Estimates, from a fitted model

# ML-estimated band gap [eV]; ML-estimated modulus of rigidity [GPa]; ML-estimated maximum zone-centre phonon frequency [cm⁻¹]; ML-estimated bulk modulus [GPa]
Li3NbS4: 3.12 12 490 22.5
In0.18Ga0.82As: 1.15 41 270 70
GaN0.9997O0.0003: 3.37 120 690 206
BeIn2O4: 3.60 75 810 184
Ag8Sb21As19Pb4S68: 1.55 15 370 27.6
CsPbBr0.73Cl2.27: 2.78 8 160 18.5
Ni5SnBi2Se10: 0.41 28 240 67
Co3Cu6Ge3S18Sb4: 1.36 27 400 53
Rb9Tl4O3: 0.71 9 230 20.0
Na3SI: 3.24 13 240 22.9
Cr0.88V0.12O2: 0.90 90 760 213
FeLiOS: 1.41 25 630 58
CdP1.9Al0.1: 1.82 28 490 60
Tl6Sr(TeO5)2: 2.57 19 630 46.7
KCrGe2O6: 2.98 46 900 89
H5C4.94Sr0.06N3O2: 3.19 7.8 3200 13.1